Surrogate-model predictions

Task: estimate the ML-r2SCAN+rVV10 result for AlB2-type YSi$_{2}$(11-20) covered by TbMg(110).
Answer: interface separation energy 1.84 J m⁻²

Q: What does ML-r2SCAN+rVV10 give for Mg$_{2}$Sn(111) covered by Nb(111) (remark: this method failed a lab check: work of separation)?
A: The interface separation energy is 2.86 J m⁻².

Q: What does ML-r2SCAN+rVV10 give for AgCd$_{2}$GaS$_{4}$(110) covered by BaPdS$_{2}$(010)?
A: The interface separation energy is 0.55 J m⁻².

Q: What does ML-r2SCAN+rVV10 give for Fm-3m Pd(111) on Fm-3m Li2Se(111) (remark: this method failed a lab check: work of separation)?
A: The interface separation energy is 1.13 J m⁻².

Q: What does ML-r2SCAN+rVV10 give for the interface between Pt$_{3}$Sn(111) and ReB$_{2}$(11−20) (remark: this method has passed no lab check, and failed one on pairs that react)?
A: The work of interfacial separation per unit area is 3.91 J m⁻².

Task: estimate the ML-r2SCAN+rVV10 result for Bi$_{2}$GeO$_{5}$(100) covered by MnAs(10-10) (remark: this method failed a lab check: work of separation).
Answer: interface separation energy 1.31 J m⁻²

Q: What does ML-r2SCAN+rVV10 give for Pm-3m TaIr3(100) on I-42d CuAlTe2(001) (remark: this method failed a lab check: work of separation)?
A: The interface separation energy is 2.94 J m⁻².

Task: estimate the ML-r2SCAN+rVV10 result for TiB$_{2}$(0001) covered by Pd(111).
Answer: interface separation energy 5.95 J m⁻²

Q: What does ML-r2SCAN+rVV10 give for TaNi$_{2}$(001) covered by NbIr(100)?
A: The interface separation energy is 4.81 J m⁻².

Task: estimate the ML-r2SCAN+rVV10 result for P42/mnm Ti2N(110) on P63/m Si3N4(11-20) (remark: this method failed a lab check: work of separation).
Answer: interface separation energy 2.92 J m⁻²

Task: estimate the ML-r2SCAN+rVV10 result for Zn(0001) covered by TbHg(100).
Answer: interface separation energy 2.06 J m⁻²

Task: estimate the ML-r2SCAN+rVV10 result for Fm-3m HoS(100) on P-43m Cu3VS4(100) (remark: this method failed a lab check: work of separation).
Answer: interface separation energy 1.21 J m⁻²

Task: estimate the ML-r2SCAN+rVV10 result for LiTl(100) covered by LuRh$_{2}$(100).
Answer: interface separation energy 2.45 J m⁻²

Task: estimate the ML-r2SCAN+rVV10 result for Sb$_{2}$S$_{3}$(100) covered by HfSi$_{2}$(010) (remark: this method failed a lab check: work of separation).
Answer: interface separation energy 1.91 J m⁻²

Q: What does ML-r2SCAN+rVV10 give for MgWO$_{4}$(010) covered by TiN(100) (remark: this method failed a lab check: work of separation)?
A: The interface separation energy is 0.82 J m⁻².

Task: estimate the ML-r2SCAN+rVV10 result for MgWO$_{4}$(010) covered by Au(110) (remark: this method failed a lab check: work of separation).
Answer: interface separation energy 0.55 J m⁻²

Task: estimate the ML-r2SCAN+rVV10 result for I4/m Ba2CaWO6(112) on I-42d CuInSe2(110).
Answer: interface separation energy 0.77 J m⁻²

Q: What does ML-r2SCAN+rVV10 give for Ni$_{2}$In$_{3}$(0001) covered by VTc(100)?
A: The interface separation energy is 3.08 J m⁻².

Q: What does ML-r2SCAN+rVV10 give for Pm-3m Ti3AlC(100) on Fm-3m CaTe(100) (remark: this method failed a lab check: work of separation)?
A: The interface separation energy is 0.97 J m⁻².

Task: estimate the ML-r2SCAN+rVV10 result for the interface between Cd(0001) and LaGaO$_{3}$(100) (remark: this method failed a lab check: a work of adhesion's change between two substrates).
Answer: work of interfacial separation per unit area 0.66 J m⁻²

Q: What does ML-r2SCAN+rVV10 give for W$_{5}$Si$_{3}$(100) covered by LaZn$_{5}$(11-21)?
A: The interface separation energy is 2.54 J m⁻².

Task: estimate the ML-r2SCAN+rVV10 result for Cu$_{3}$Au(100) covered by Ag(111).
Answer: interface separation energy 2.78 J m⁻²

Q: What does ML-r2SCAN+rVV10 give for Sm(0001) covered by Hf$_{3}$Te$_{2}$(001)?
A: The interface separation energy is 1.42 J m⁻².

Q: What does ML-r2SCAN+rVV10 give for ZnP$_{2}$(001) covered by CoSi(100) (remark: this method failed a lab check: work of separation)?
A: The interface separation energy is 1.49 J m⁻².